ML estimates.

At the ML-r²SCAN+rVV10 with HSE06 band edges level, Y (0001) on a β-YF3-structured YF3 (001) substrate shows a φBn of 2.62 eV.
At the ML-r2SCAN level, RbKReH9 (Pnma) shows a static εr of 6.37.
According to ML-r²SCAN+rVV10, CsSb2TeHSe3 (Cc) has an electron band mass of 0.36 m0.
At the ML-r2SCAN level, the Pt host with K solute at T = 650 K shows a Gibbs free energy of grain boundary segregation of -1.29 eV.
According to ML-r2SCAN, a neutral vacancy on the Sb sublattice in Mg4Ag15Sb (P4/mmm) (Sb-rich growth conditions) has a formation energy of 0.85 eV.
At the ML-r²SCAN with HSE06 band edges level, Be on Al's site in AlN (P42/mnm) (remark: further charges may be stable) shows a trap level Et − Ev (0/−) of 1.38 eV.
At the ML-r2SCAN level, NbV2Sb (R3m) shows a free-carrier plasma frequency of 1.66 eV.
According to ML-HSE06, Li3NbP2N6 (R-3) has a predicted E_gap of 2.49 eV.